Crystal  Symmetry  Case  Method  Remark  Result
H5AuC6Se5N2  Cmc21, No. 36  -  ML-r²SCAN+rVV10  -  effective mass (holes) 1.5 m_0
HgCdSe (Hg content 50%)/ZnMgTe (Zn content 18.75%), coherently strained to (001)-oriented ZnTe  -  -  ML-HSE06 with spin–orbit coupling  this method failed a lab check  band offset CBM(Zn0.1875Mg0.8125Te) − CBM(Hg0.5Cd0.5Se) 1.7 eV
Li3Ca4Sm3Y4S6O10  P21/c, No. 14  -  ML-r2SCAN  -  static εr 16
CsNa2BO3  Pmmn  at 300 K  ML-r2SCAN  -  κL (isotopically pure) 2.1 W/m·K
C2/m HgCdO2(11-1) on P-4m2 HgCdTe2(100) [zincblende (110)]  -  -  ML-r²SCAN+rVV10 with HSE06 band edges  -  band offset VBM(HgCdO2) − VBM(HgCdTe2) -1.3 eV
La12SiO20  I23, No. 197  (110)-oriented surface  ML-r2SCAN  -  *OH adsorption energy ΔE from r2SCAN 0.1 eV
Na13Nb4O17  P-1, No. 2  (20-3)-oriented surface  ML-r²SCAN+D4  -  specific surface energy 0.6 J m⁻²
Zr2Ta4Ni17Ge7  P-1, No. 2  -  ML-r2SCAN  -  modulus of elasticity in shear 88 GPa
strontium  P63/mmc, No. 194  (20-23)-oriented surface  ML-r²SCAN+rVV10  -  specific surface energy 0.4 J m⁻²
Y3GaS6  Cmc21, No. 36  Mg_Ga  ML-r²SCAN with HSE06 band edges  further charges may be stable  (-1/0) charge transition level above the VBM 0.4 eV
amorphous Al0.9Tb0.1O1.5 on AlGaAs2  -  -  ML-r²SCAN with hybrid band edges  a learned potential made the glass; this method failed a lab check; 4f levels left out  ΔEc (Al0.9Tb0.1O1.5 minus AlGaAs2) 1.4 eV
ZrPbO4  C2/m  Zr vacancy, in the growth that favours it most  ML-r²SCAN with HSE06 band edges  further charges may be stable  formation energy (EF = Eg/2) 5.8 eV
MgZnSe2  R3m, No. 160  Pm_Mg  ML-DD-RSH-CAM  further charges may be stable; 4f levels left out  (0/+1) charge transition level above the VBM 3.4 eV
LiSn2AuSe8  P-3m1, No. 164  -  ML-r²SCAN+rVV10  -  ΔEf -0.3 eV/atom
Ti2N3  I4/mmm  (110) surface  ML-r2SCAN  -  E_vac − EF 4.1 eV
a-Y2O3 on InAlAs2  -  -  ML-r²SCAN with hybrid band edges  a learned potential made the glass; this method failed a lab check  ΔEc (Y2O3 minus InAlAs2) 1.6 eV